the β-AlₓIn₁₋ₓGaO₃ (x = 0.75)/β-(AlₓGa₁₋ₓ)₂O₃ (x = 0.375) heterojunction, pseudomorphic on β-Al₀.₇₅Ga₁.₂₅O₃(001) was studied in an ML model of a dielectric-dependent hybrid with spin–orbit coupling (remark: this method failed a lab check), where its conduction band offset (β-Al₀.₇₅Ga₁.₂₅O₃ relative to β-Al₀.₇₅In₀.₂₅GaO₃) equals 0.26 eV.